Estimated by a model fitted to DFT

* SiC [F-43m], Mg migration by the interstitial mechanism, 3C, charge +2: estimated r2SCAN kinetic barrier to long-range diffusion 2.55 eV
* monoclinic HfO2, substitutional As on the Hf sublattice next to interstitial H: ML-estimated HSE06 energy released by the reaction As_Hf(-1) + H_i(+1) → As_Hf–H_i(0) 0.86 eV
* diamond cubic Si, 1NN complex of the Ni interstitial with Be occupying one Si site: ML-predicted HSE06 neutral-state association energy 1.15 eV
* α-quartz SiO2, Li_i defect paired with Li substituting for Si at nearest-neighbour distance: ML-HSE06 (remark: shallow levels aren't counted) 0/-1 ionization level above the VBM 2.56 eV